zirconium niobium nitride (Zr4NbN4) (#87), (120)-oriented surface
functional: ML-RPBE
energy of hydrogen adsorption with the revised Perdew–Burke–Ernzerhof (RPBE) functional: -0.65 eV

non-crystalline Nb62B38
functional: ML-r²SCAN
remark: a learned potential made the glass
energy of formation from the elements: -0.29 eV per atom

63.9SiO2–21.6CaO–11.3TiO2–3.1B2O3 glass (mol%)
functional: ML-r²SCAN with HSE06's shift
remark: a learned potential made the glass; this method failed a lab check
estimated Tauc gap: 4.69 eV

intermetallic ScTiPt2 (#5)
functional: ML-r²SCAN
shear modulus of elasticity: 51 GPa

zirconium cobalt arsenide (Zr2Co12As7) (#174), Zr_Co + Co_Zr antisite pair, charge: 0
functional: ML-r²SCAN+rVV10
E_f (close antisite pair): 2.17 eV

Sr(SCN)2 (C2/c), O on N's site
functional: ML-r²SCAN with HSE06 band edges
remark: further charges may be stable
(0/+) donor level above the valence band: 2.48 eV

strontium chromium tin sulfide (SrCr2SnS6) (#5), at a temperature of 300 K
functional: ML-r²SCAN+U
lattice thermal conductivity κ_pure of isotopically pure material: 4.0 W/mK

Mg(0001) deposited on zabuyelite-structured Li2CO3(001)
functional: ML-r²SCAN+rVV10 with HSE06 band edges
n-type Schottky barrier: 2.65 eV

KLuGe2O6 (C2/c), (001) surface
functional: ML-r²SCAN+rVV10
IP: 6.09 eV

TlSeBr3 (#1)
functional: ML-r²SCAN+rVV10
estimated electronic band gap: 1.91 eV

Li2BaAsP (#107)
functional: ML-r²SCAN
ion-clamped dielectric constant: 8.8

β-Al1.25In0.25Ga0.5O3/β-Al1.25Ga0.75O3 on β-Al0.25Ga1.75O3(010)
functional: an ML model of a dielectric-dependent hybrid with spin–orbit coupling
remark: this method failed a lab check
valence band offset Ev(β-Al1.25In0.25Ga0.5O3) − Ev(β-Al1.25Ga0.75O3): -0.08 eV

interface of AlAsP (18.75% P) with GaAsP (68.75% P) on GaP(001)
functional: ML-HSE06 with spin–orbit coupling
remark: this method failed a lab check
valence band offset Ev(AlAs0.8125P0.1875) − Ev(GaAs0.3125P0.6875): -0.26 eV

lanthanum selenide (La2Se3) (#70), S dopant on a Se site, growth conditions giving the lowest defect formation energy
functional: ML-r²SCAN+rVV10 with HSE06 band edges
remark: further charges may be stable
formation energy ΔEf with the Fermi level at the center of the bandgap: 0.29 eV

In(101) deposited on rock salt-structured KBr(110)
functional: ML-r²SCAN+rVV10
remark: this method failed a lab check
separation work: 0.29 J/m^2

interface of La0.5Y0.5Al0.25Ga0.75O3 with PbGeO3 on NdScO3(001)
functional: an ML model of a dielectric-dependent hybrid with spin–orbit coupling
remark: this method failed a lab check
valence band offset Ev(La0.5Y0.5Al0.25Ga0.75O3) − Ev(PbGeO3): -0.94 eV

(101)-oriented ordered Ba0.5Sr0.5ZrO3 surface (#123)
functional: ML-r²SCAN
IP: 5.23 eV

amorphous S16Ge9Te75
functional: ML-r²SCAN+D3
remark: a learned potential made the glass
form. energy: 0.06 eV per atom

cubic CaS(100)/cubic PdGa(100) stack, coincidence cell 2
functional: ML-r²SCAN+rVV10
remark: this method failed a lab check
ideal work of separation (W_sep): 0.89 J/m^2

hexagonal Co(0001)/tetragonal SrS2(001) contact
functional: ML-r²SCAN+rVV10 with HSE06 band edges
remark: this method failed a lab check
n-type Schottky barrier: 1.85 eV

intermetallic Y2Cu2Ga (#71)
functional: ML-r²SCAN
formation energy per atom: -0.41 eV per atom

TaIr on O-terminated diamond(111)
functional: ML-r²SCAN with HSE06 band edges
remark: this method failed a lab check
n-type Schottky barrier: 3.63 eV

lithium thallium lead fluoride (LiTlPbF6) (#149)
functional: ML-HSE06
estimated electronic band gap: 3.99 eV

P63/mmc Ti(10-10) on Pmn21 Cu3PSe4(010)
functional: ML-r²SCAN+rVV10 with HSE06 band edges
remark: this method failed a lab check
n-type Schottky barrier: 0.61 eV